These calculated values have been blurred a little, so none is exact

The Ga_Zr–V_O complex in m-zirconium oxide was studied in approximate HSE06 hybrid DFT, where its transition level ε(-/2-) measured from the VBM equals 5.18 eV.
The P_Ge–Sb_Ge complex in diamond-cubic germanium [#227] was studied in approximate HSE06 hybrid DFT, where its binding energy of the complex ((P_Ge-Sb_Ge)⁰ from P_Ge⁺ + Sb_Ge⁺ + 2 e⁻, positive if bound) equals 0.22 eV.
Within approximate HSE06 hybrid DFT, the Si_Hf–W_Hf complex in monoclinic hafnium dioxide is found to have a transition level ε(3+/2+) measured down from the CBM of 5.6 eV.
The N_As–Te_As complex in ZB gallium(III) arsenide was studied in approximate HSE06 hybrid DFT, where its binding energy of the complex ((N_As-Te_As)⁺ from N_As⁰ + Te_As⁺, positive if bound) equals 0.79 eV.
Within approximate HSE06 hybrid DFT, the C_O–H_i complex in β-gallia is found to have a binding energy of the complex ((C_O-H_i)⁺ from C_O⁰ + H_i⁺, positive if bound) of 0.18 eV.
V_O-mediated C_O diffusion in θ-aluminium oxide (net charge 0) was studied in approximate r2SCAN meta-GGA (remark: r2SCAN's barrier changed by +0.39 eV from the smaller supercell to the larger, so it may not be converged in the cell's size), where its barrier to migration in the [0 1 0] direction equals 3.71 eV.
Within approximate HSE06 hybrid DFT, the Ge_Si–Mg_Si complex in 4H-carborundum [#186] is found to have a binding energy of the complex (neutral defects, positive if bound) of 0.77 eV.
The C_Si–O_N complex in β-trisilicon tetranitride was studied in approximate HSE06 hybrid DFT, where its binding energy of the complex ((C_Si-O_N)⁺ from C_Si⁰ + O_N⁺, positive if bound) equals 1.59 eV.
The Be_C–O_C complex in diamond (carbon) was studied in approximate HSE06 hybrid DFT, where its binding energy of the complex ((Be_C-O_C)²⁻ from Be_C²⁻ + O_C⁰, positive if bound) equals 2.86 eV.
The Ge_Si–In_Si complex in diamond cubic elemental silicon was studied in approximate HSE06 hybrid DFT (remark: Ge_Si–In_Si(0) may not be converged), where its binding energy of the complex (p-type limit, EF = Ev, positive if bound) equals 0.25 eV.
Within approximate HSE06 hybrid DFT, Al on Si's site next to Ti on Hf's site in HfSiO4 [I41/amd] is found to have a transition level ε(2+/+) measured down from the CBM of 7.27 eV.
Within approximate HSE06 hybrid DFT, the Ca_Ga–Ga_i complex in wurtzite gallium(III) nitride is found to have a binding energy of the complex (EF = Ev + Eg/2, positive if bound) of 2.7 eV.
Within approximate HSE06 hybrid DFT, the Al_Si–Al_Si complex in α-quartz silicon dioxide [#154] is found to have a transition level ε(+/0) measured from the VBM of 0.1 eV.
Within approximate HSE06 hybrid DFT, the C_N–H_i complex in boron nitride (BN) [#216] is found to have a binding energy of the complex ((C_N-H_i)⁰ from C_N⁻ + H_i⁺, positive if bound) of 2.12 eV.
The Cl_S–Re_Mo complex in molybdenite (molybdenum(IV) sulfide) [#194] was studied in approximate HSE06 hybrid DFT (remark: the donor level of Re_Mo is probably too deep), where its binding energy of the complex ((Cl_S-Re_Mo)⁰ from Cl_S⁰ + Re_Mo⁰, positive if bound) equals 0.4 eV.
Within approximate r2SCAN meta-GGA, V_Co-mediated Ti_Co diffusion in fluorite-type cobalt disilicide is found to have an E_mig for 3D diffusion of 3.28 eV.